Output of a DFT surrogate for real and hypothetical materials.

Formula  Space group  Case  Theory  Result
Rh4Si  I4/m  (121) face  ML-BEEF-vdW, on RPBE's structures  BEEF-vdW adsorption energy of OH 0.10 eV
ScB3C3  R-3c  -  ML-DFT-r2SCAN  estimated E_g 0.04 eV